Surrogate-model predictions

compound, case, method, pair binding energy for a Fermi level at the valence band's top [eV]
sapphire (Al2O3), chlorine in place of one oxygen atom paired with a copper interstitial, estimated HSE06, -0.77